Surrogate-model predictions

titanium carbide (100)/gold(I) bromide (001) by estimated r²SCAN+rVV10 (remark: this method failed a lab check: work of separation) -> work of separation 0.4 J/m²
nickel subsulfide (10-11)/BaCu2O2(001) by estimated r²SCAN+rVV10 (remark: this method failed a lab check: work of separation) -> work of separation 1.5 J/m²
Im-3m W(100) on R-3m RbDyO2(10-14) by estimated r²SCAN+rVV10 (remark: this method failed a lab check: work of separation) -> work of separation 1.7 J/m²
bcc tungsten(110)/NbGa3(112) by estimated r²SCAN+rVV10 -> work of separation 4.5 J/m²
discandium carbide (0001)/silver indium sulfide (101) by estimated r²SCAN+rVV10 (remark: this method failed a lab check: work of separation) -> work of separation 2.9 J/m²
tantalum diboride (0001)/hafnium pentatelluride (010) by estimated r²SCAN+rVV10 -> work of separation 1.6 J/m²
AgYTe2(100)/barium hexafluorogermanate (01-12) by estimated r²SCAN+rVV10 -> work of separation 0.7 J/m²
titanium nitride (001)/Nb-terminated niobium diboride (0001) by estimated r²SCAN+rVV10 (remark: this method has passed no lab check, and failed one on pairs that react) -> work of separation 3 J/m²
cubic gallium nitride (110)/Ag2GeS3(110) by estimated r²SCAN+rVV10 -> work of separation 1.2 J/m²
P-3m1 Sc2C(0001) on Cmc21 Ge2ON2(100) by estimated r²SCAN+rVV10 (remark: this method failed a lab check: work of separation) -> work of separation 4.5 J/m²
tantalum arsenide (103)/gadolinium niobate (010) by estimated r²SCAN+rVV10 (remark: this method failed a lab check: work of separation) -> work of separation 0.8 J/m²
LuRh2(111)/tungsten mononitride (10-10) by estimated r²SCAN+rVV10 -> work of separation 2.8 J/m²
platinum ditelluride (0001)/yttrium fluorosulfide (0001) by estimated r²SCAN+rVV10 (remark: this method failed a lab check: work of separation) -> work of separation 0.4 J/m²
vanadium diboride (10-11)/CoPt(001) by estimated r²SCAN+rVV10 -> work of separation 4.8 J/m²
AgMg(110)/lanthanum gallate (120) by estimated r²SCAN+rVV10 (remark: this method failed a lab check: a work of adhesion's change between two substrates) -> work of separation 1.3 J/m²
zirconium(0001)/copper dialuminide (211) by estimated r²SCAN+rVV10 -> work of separation 3.5 J/m²